Surrogate-model predictions

Crystal & Theory & Remark & Separation work [J/m2] \\
\hline
In(101) (I4/mmm) on a TaTe4(100) (P4/mcc) substrate & estimated r²SCAN+rVV10 & - & 0.58 \\
YAg(110) (Pm-3m) on an Os(10-11) (P6_3/mmc) substrate & estimated r²SCAN+rVV10 & - & 3.85 \\
PdGa(110) (P2_13) on a Ni3P(110) (I-4) substrate & estimated r²SCAN+rVV10 & - & 2.55 \\
Fd-3m HfW2(111) on Im-3m Mo(111) & estimated r²SCAN+rVV10 & - & 5.34 \\
BaHCl(001) (P4/nmm) on a RuSe2(100) (Pa-3) substrate & estimated r²SCAN+rVV10 & - & 0.64 \\
BaSiO3(001) (P2_12_12_1) on an Ag2ZnSiO4(010) (Pc) substrate & estimated r²SCAN+rVV10 & - & 1.13 \\
Pm-3m TmAu(110) on R-3m B6As(10-11) & estimated r²SCAN+rVV10 & this method failed a lab check: work of separation & 2.78 \\
I4/m Ti5Te4(110) on Fm-3m LiCl(100) & estimated r²SCAN+rVV10 & this method failed a lab check: work of separation & 0.4 \\
Cs2PbCl6(100) (Fm-3m) on a K2PtCl4(001) (P4/mmm) substrate & estimated r²SCAN+rVV10 & - & 0.48 \\
P21/c MoO2(10-1) on P63/mmc Re(10-11) & estimated r²SCAN+rVV10 & - & 3.47 \\
MgF2(110) (P4_2/mnm) on an AgAlTe2(101) (I-42d) substrate & estimated r²SCAN+rVV10 & - & 0.61 \\
YSF(0001) (P6_3/mmc) on a GaGeTe(0001) (R-3m) substrate & estimated r²SCAN+rVV10 & - & 0.33 \\